Estimates, from a fitted model

ML-estimated bandgap [eV]
Na0.92Li0.08B15 | 0.44
Rh0.67O1.4S0.6 | 1.99
CdCu2GeS3Se | 1.86
TlGdPdO3 | 1.33
Ag0.99Cd3Cu0.01PS6 | 2.51
SiIO | 4.25
TaSrS2N | 1.41
Hg3Na2Ge2O8 | 2.95
P3121 SiO0.4S1.6 | 4.73
Ia-3 In2Te1.8O1.2 | 1.07
Cu7MgGe2Se12 | 0.92
P4/nmm BiOCl0.23I0.77 | 1.79
ZrTe3Cu2 | 0.40
La13S17Br3 | 3.14
MnGeS3 | 2.34
Si0.9Zr0.1Se2 | 1.80
In1.1Ga0.9HgSe4 | 1.70
Cu3Li0.9Na0.1Sn2O6 | 2.27
Li0.9Rb0.1BaFeF6 | 3.85
Ag0.34Ga0.9Se2.66 | 1.86
Al0.93B0.07N | 5.90
Hg2GaZnLiTe5 | 1.08
Cs3Bi1.8Sb0.2Cl9 | 3.04
Sn0.92Ge0.08Se | 0.84